# ML estimates for known or invented materials (not first-principles results)

With ML-r²SCAN, we obtain for BeSnAsP (space group Cc, monoclinic) a static dielectric constant of 12.4. With ML-r2SCAN with HSE06 band edges, we obtain for the point defect N_{O} in SrMoO4 (space group P2_1/c, monoclinic) (remark: further charges may be stable) a transition level above valence band (0/-1) of 2.56 eV. With ML-r²SCAN, we obtain for IrPd2Au2Pb (space group P4/nmm, tetragonal) a bulk modulus of 144 GPa. Calculations on ordered Sr0.5Ca1.5MgZr3Ru2 (space group Pccm, orthorhombic) with ML-r²SCAN (remark: without LO-TO splitting) yield a highest zone-center phonon of 275 cm⁻¹. Calculations on the Sr(001)–A-type sesquioxide-structured La2O3(0001) interface with ML-r2SCAN+rVV10 (remark: this method failed a lab check) yield a work of separation of 0.61 J/m². Calculations on amorphous Cu94Zr6 oxide with ML-r2SCAN+rVV10 (remark: a learned potential made the glass) yield a density of 5.70 g/cm³. With ML-r²SCAN, we obtain for YbSc(BO3)2 (space group R-3, rhombohedral) an electron effective mass of 23.8 electron masses. Calculations on a (102)-oriented surface of Ca4Ag2W9O31 (space group P4/nmm, tetragonal) with ML-r²SCAN yield a surface energy of 0.74 J/m². Calculations on the neutral point defect v_{Bi} in SrBiTe3 (space group P2_1/c, monoclinic) (Bi-rich conditions) with ML-r2SCAN+rVV10 yield a formation energy of 1.41 eV. Calculations on a-Ag69Se31 with ML-r²SCAN (remark: a learned potential made the glass) yield a static dielectric constant of 21.0. With ML-r²SCAN, we obtain for amorphous SiO2/HfO2 with an oxide layer of Pm (remark: a learned potential made the glass; this method failed a lab check; the HfO2 is largely crystalline) a threshold shift of -0.546 V. With ML-r2SCAN with HSE06 band edges, we obtain for the point defect La_{Ca} in CaMg(CO3)2 (space group R-3, rhombohedral) (growth conditions giving the lowest defect formation energy) (remark: further charges may be stable) a formation energy with Fermi level in mid gap of 0.68 eV.